Formula	Method	Remark	Unrelaxed interfacial separation energy per unit area [J/m2]
Al2O3 with a crystalline Tc overlayer	ML-r2SCAN	a learned potential made the glass	1.9